A fitted model's guesses for real and hypothetical materials (not first-principles results)

Calculations on the AlAs0.25P0.3125Sb0.4375/Zn0.4375Mg0.5625Se heterojunction, pseudomorphic on ZnSe0.9375Te0.0625(001) with ML-HSE06 + SOC (remark: this method failed a lab check) yield a conduction band step from the first layer to the second layer of 0.05 eV.
Calculations on the Al0.5Ga0.5As0.125Sb0.875/GaSb heterojunction, pseudomorphic on InP0.8125Sb0.1875(001) with ML-HSE06 + SOC (remark: this method failed a lab check) yield a conduction band step from the first layer to the second layer of -0.24 eV.
With ML-HSE06 + SOC, we obtain for the In0.0625Al0.5Ga0.4375As/AlSb heterojunction, pseudomorphic on InAs(001) (remark: this method failed a lab check) a conduction band step from the first layer to the second layer of 0.73 eV.
With ML-HSE06 + SOC, we obtain for In0.0625Al0.4375Ga0.5As0.6875Sb0.3125/Zn0.1875Cd0.8125Se0.9375Te0.0625 on GaSb(110) (remark: this method failed a lab check) a conduction band step from the first layer to the second layer of -0.28 eV.
With ML-HSE06 + SOC, we obtain for the InP0.6875Sb0.3125/Al0.0625Ga0.9375Sb heterojunction, pseudomorphic on InP(110) (remark: this method failed a lab check) a conduction band step from the first layer to the second layer of 0.41 eV.
Calculations on the Al0.875Ga0.125Sb/AlAs0.5625Sb0.4375 heterojunction, pseudomorphic on InAs(001) with ML-HSE06 + SOC (remark: this method failed a lab check) yield a conduction band step from the first layer to the second layer of -0.36 eV.
With ML-HSE06 + SOC, we obtain for the GaAs0.3125Sb0.6875/In0.0625Al0.9375As heterojunction, pseudomorphic on InP(001) (remark: this method failed a lab check) a conduction band step from the first layer to the second layer of 0.04 eV.
With ML-HSE06 + SOC, we obtain for Ge0.90625Sn0.09375/Si0.96875Ge0.03125 on Ge(001) (remark: this method failed a lab check) a conduction band step from the first layer to the second layer of -0.70 eV.
Calculations on the Zn0.5Cd0.5Se/In0.75Ga0.25As0.5P0.5 heterojunction, pseudomorphic on InP(110) with ML-HSE06 + SOC (remark: this method failed a lab check) yield a conduction band step from the first layer to the second layer of -0.11 eV.
Calculations on CdSe/In0.75Ga0.25As0.5P0.5 on InP(001) with ML-HSE06 + SOC (remark: this method failed a lab check) yield a conduction band step from the first layer to the second layer of 0.16 eV.
Calculations on the In0.25Al0.125Ga0.625As/In0.375Al0.625P heterojunction, pseudomorphic on In0.3125Ga0.6875As(001) with ML-HSE06 + SOC (remark: this method failed a lab check) yield a conduction band step from the first layer to the second layer of 0.24 eV.
With ML-HSE06 + SOC, we obtain for In0.8125Ga0.1875As0.8125Sb0.1875/AlAs on InAs(110) (remark: this method failed a lab check) a conduction band step from the first layer to the second layer of 0.73 eV.
Calculations on the Si0.5625Ge0.4375/Si0.34375Ge0.65625 heterojunction, pseudomorphic on Ge(110) with ML-HSE06 + SOC (remark: this method failed a lab check) yield a conduction band step from the first layer to the second layer of 0.13 eV.
Calculations on Cd0.75Mg0.25Te/Cd0.25Mg0.75Te on InSb(110) with ML-HSE06 + SOC (remark: this method failed a lab check) yield a conduction band step from the first layer to the second layer of 0.46 eV.
With ML-HSE06 + SOC, we obtain for In0.375Ga0.625As0.75P0.25/MgSe on GaAs(001) (remark: this method failed a lab check) a conduction band step from the first layer to the second layer of 0.61 eV.
With ML-HSE06 + SOC, we obtain for In0.75Al0.25As/AlAs0.9375Sb0.0625 on GaAs(001) (remark: this method failed a lab check) a conduction band step from the first layer to the second layer of 0.36 eV.
With ML-HSE06 + SOC, we obtain for the In0.125Ga0.875P/In0.4375Al0.5625As heterojunction, pseudomorphic on GaP0.5Sb0.5(001) (remark: this method failed a lab check) a conduction band step from the first layer to the second layer of 0.14 eV.
Calculations on the Al0.875Ga0.125P/Al0.9375Ga0.0625As0.625P0.375 heterojunction, pseudomorphic on In0.5Al0.5As0.3125P0.6875(110) with ML-HSE06 + SOC (remark: this method failed a lab check) yield a conduction band step from the first layer to the second layer of 0.21 eV.
Calculations on the In0.4375Al0.125Ga0.4375P/Al0.375Ga0.625As0.25P0.75 heterojunction, pseudomorphic on GaAs(110) with ML-HSE06 + SOC (remark: this method failed a lab check) yield a conduction band step from the first layer to the second layer of -0.09 eV.
With ML-HSE06 + SOC, we obtain for In0.5Ga0.5As/In0.625Al0.375As0.75Sb0.25 on GaSb(001) (remark: this method failed a lab check) a conduction band step from the first layer to the second layer of 0.44 eV.
With ML-HSE06 + SOC, we obtain for the Al0.8125Ga0.1875Sb/In0.125Al0.5625Ga0.3125As0.125Sb0.875 heterojunction, pseudomorphic on In0.1875Al0.8125Sb(001) (remark: this method failed a lab check) a conduction band step from the first layer to the second layer of -0.20 eV.
With ML-HSE06 + SOC, we obtain for Si0.875Sn0.125/Si0.0625Ge0.9375 on Ge(001) (remark: this method failed a lab check) a conduction band step from the first layer to the second layer of 0.50 eV.
With ML-HSE06 + SOC, we obtain for the In0.1875Ga0.8125As0.3125Sb0.6875/In0.5Al0.5As heterojunction, pseudomorphic on In0.375Al0.625As(001) (remark: this method failed a lab check) a conduction band step from the first layer to the second layer of -0.02 eV.
With ML-HSE06 + SOC, we obtain for In0.75Ga0.25As0.5625P0.4375/Al0.875Ga0.125As on GaAs(001) (remark: this method failed a lab check) a conduction band step from the first layer to the second layer of 0.53 eV.
With ML-HSE06 + SOC, we obtain for GaAs/Si0.09375Ge0.90625 on GaP(001) (remark: this method failed a lab check) a conduction band step from the first layer to the second layer of -0.20 eV.
Calculations on the In0.3125Ga0.6875As0.3125Sb0.6875/In0.5Al0.25Ga0.25As heterojunction, pseudomorphic on GaSb(001) with ML-HSE06 + SOC (remark: this method failed a lab check) yield a conduction band step from the first layer to the second layer of -0.15 eV.
With ML-HSE06 + SOC, we obtain for the AlSb/CdS0.125Se0.125Te0.75 heterojunction, pseudomorphic on Zn0.1875Cd0.8125Te(001) (remark: this method failed a lab check) a conduction band step from the first layer to the second layer of -0.71 eV.
With ML-HSE06 + SOC, we obtain for the Si0.8125Ge0.1875/Si0.25Ge0.75 heterojunction, pseudomorphic on Si0.5Ge0.5(110) (remark: this method failed a lab check) a conduction band step from the first layer to the second layer of 0.28 eV.
With ML-HSE06 + SOC, we obtain for the ZnS0.625Te0.375/In0.4375Ga0.5625As0.0625P0.9375 heterojunction, pseudomorphic on GaAs(001) (remark: this method failed a lab check) a conduction band step from the first layer to the second layer of -0.13 eV.
Calculations on the ZnS0.1875Se0.8125/Si0.875Sn0.125 heterojunction, pseudomorphic on Si0.75Ge0.25(001) with ML-HSE06 + SOC (remark: this method failed a lab check) yield a conduction band step from the first layer to the second layer of -0.29 eV.
Calculations on In0.8125Ga0.1875As/Ga0.3125Al0.6875As0.75Sb0.25 on GaAs0.375Sb0.625(001) with ML-HSE06 + SOC (remark: this method failed a lab check) yield a conduction band step from the first layer to the second layer of 0.99 eV.
With ML-HSE06 + SOC, we obtain for In0.8125Ga0.1875As/Al0.8125Ga0.1875As0.375Sb0.625 on InP(001) (remark: this method failed a lab check) a conduction band step from the first layer to the second layer of 1.10 eV.